A machine-learned model estimated all of the following values to approximate the stated functional; they are not calculations or measurements. Some random noise has been added.

The value we adopt for the ML-estimated HSE06 binding energy (separated minus paired, all defects neutral) of the nearest-neighbour pair of As occupying one O site and Cl substituting for O in rutile TiO2 is 1.5 eV.
This section concerns one Te atom in place of a host O atom and the Bi_O substitutional defect on neighbouring sites in rock-salt MgO (remark: all defects neutral), whose pair binding energy in ML-estimated HSE06 is 1.1 eV.
Estimated pair stabilization energy (energy saved by combining two neutral defects into a neutral complex) for Na at an interstitial site immediately neighbouring O occupying one N site in BN (P63/mmc) (ML-estimated HSE06): 1.5 eV.
Question: For a pair of adjacent defects in tetragonal SrTiO3 comprising one Si atom in place of a host O atom and substitutional Be on the Sr site, what is the pair binding strength (energy by which the neutral pair lies below its separate neutral constituents) in ML-estimated HSE06? Answer: about 2.6 eV.
Checked the ML-estimated HSE06 defect-defect binding energy for the first-neighbour pair formed by the Li_i defect and the La_Hf substitutional defect in monoclinic HfO2 (remark: all defects neutral) and got 5.2 eV.
In this work, the binding energy for one Cl atom in an interstitial position directly beside Pd on the W sublattice in bulk 2H-WSe2 (remark: all defects neutral) at the ML-estimated HSE06 level is 1.0 eV.
We report the ML-estimated HSE06 defect-pair binding energy for the nearest-neighbour pair of vanadium on the Ga sublattice and one C atom in an interstitial position in InGaAs2 (P-4m2) (remark: all defects neutral) as about 2.1 eV.
The short answer is that the ML-estimated HSE06 defect-defect binding energy for one H atom in place of a host O atom next to a single Mo atom replacing Y in Y2O3 (remark: all defects neutral) is -0.1 eV.
Applied to the Co interstitial immediately neighbouring one Sb atom in place of a host Be atom in wurtzite BeO, ML-estimated HSE06 gives the neutral-pair binding energy as about 0.5 eV.
The ML-estimated HSE06 data give the pair binding strength (energy by which the neutral pair lies below its separate neutral constituents) for interstitial Cu and a single Zr interstitial on neighbouring sites in MoS2 (P63/mmc) as 0.4 eV.
For a system consisting of the first-neighbour pair formed by a single vanadium interstitial and Ru at an interstitial site in bixbyite Y2O3, the ML-estimated HSE06 binding energy (neutral pair relative to its separate neutral parts, positive if bound) is 1.5 eV.
For the pair stabilization energy (energy saved by combining two neutral defects into a neutral complex) of an interstitial Pt atom and the Br-on-P substitution in adjacent positions in the zinc-blende GaP lattice, ML-estimated HSE06 yields 0.42 eV.
Property: neutral binding energy (referenced to the two isolated neutral defects, positive if pairing is favoured); system: one W atom in an interstitial position in the first coordination shell of Na substituting for Ga in zinc-blende GaAs; ML-estimated HSE06 value: 2.4 eV.
This section concerns the 1NN complex of an interstitial B atom with an interstitial Ti atom in WS2 (P63/mmc), whose binding energy (drop in energy from two distant neutral defects to one neutral pair) in ML-estimated HSE06 is 2.03 eV.
We report the ML-estimated HSE06 binding energy (drop in energy from two distant neutral defects to one neutral pair) for a complex of one Hf atom in an interstitial position and the Ta-on-Cd substitution at nearest-neighbour separation in zinc-blende CdTe as 0.9 eV.
